Estimates, from a fitted model

The ML-estimated highest phonon frequency of LaSn₁.₇₉Pb₁.₂₁ is of order 132 cm-1. The ML-estimated fusion temperature of HfSi3Fe3 is of order 1800 K. The ML-estimated forbidden gap of CrN₂S is of order 2.06 eV. The ML-estimated fusion temperature of Rb3PrBr6 [Fm-3m] is of order 1000 K. The ML-estimated forbidden gap of CsTb9Cd4Se14.4S3.6 is of order 1.85 eV. The ML-estimated C44 of cubic Rh₀.₄I₀.₆ (Im-3m) is of order 16.3 GPa. The ML-estimated forbidden gap of Rb2SnF6 (Fm-3m) is of order 7.60 eV. The ML-estimated forbidden gap of Cl₂LaO₃RbZn₂ is of order 4.14 eV.